{"compound": "Sc₃Si₄Bi₃", "space_group": "P2/m", "method": "ML-DFT-r2SCAN", "elastic anisotropy index Aᵁ": 2.1}
{"compound": "Cu₇RuV₈O₃₂", "space_group": "P1", "method": "ML-r2SCAN+U", "elastic anisotropy index Aᵁ": 0.7}
{"compound": "MnPd₂Br₈", "space_group": "C2/c", "method": "ML-r2SCAN+U", "elastic anisotropy index Aᵁ": 1.4}
{"compound": "SrBe(PO4)F", "space_group": "Cc", "method": "ML-DFT-r2SCAN", "elastic anisotropy index Aᵁ": 0.5}
{"compound": "Mo₈MgAl₅", "space_group": "C2/m", "method": "ML-DFT-r2SCAN", "elastic anisotropy index Aᵁ": 0.6}
{"compound": "YRh4Sn6", "space_group": "I-42m", "method": "ML-DFT-r2SCAN", "elastic anisotropy index Aᵁ": 0.6}
{"compound": "Sr₂GeSeC", "space_group": "P4/mmm", "method": "ML-DFT-r2SCAN", "elastic anisotropy index Aᵁ": 1.9}
{"compound": "Y2CuSi2", "space_group": "C2/m", "method": "ML-DFT-r2SCAN", "elastic anisotropy index Aᵁ": 0.16}
{"compound": "Ti₆P", "space_group": "P3̄1m", "method": "ML-DFT-r2SCAN", "elastic anisotropy index Aᵁ": 0.6}
{"compound": "Ag₄Cu₄Sn", "space_group": "I4/mmm", "method": "ML-DFT-r2SCAN", "elastic anisotropy index Aᵁ": 2.2}
{"compound": "TlV₂Se₂", "space_group": "Pmna", "method": "ML-DFT-r2SCAN", "elastic anisotropy index Aᵁ": 1.6}
{"compound": "Co₂Al₃", "space_group": "C2/c", "method": "ML-DFT-r2SCAN", "elastic anisotropy index Aᵁ": 0.4}
{"compound": "YVIr2Sb2", "space_group": "Pmn21", "method": "ML-DFT-r2SCAN", "elastic anisotropy index Aᵁ": 0.10}
{"compound": "Cu₃SnB", "space_group": "I4/mcm", "method": "ML-DFT-r2SCAN", "elastic anisotropy index Aᵁ": 0.6}
{"compound": "Ge₃SnB", "space_group": "I4/mcm", "method": "ML-DFT-r2SCAN", "elastic anisotropy index Aᵁ": 0.9}
{"compound": "HfMn5Zr7", "space_group": "Imm2", "method": "ML-DFT-r2SCAN", "elastic anisotropy index Aᵁ": 0.12}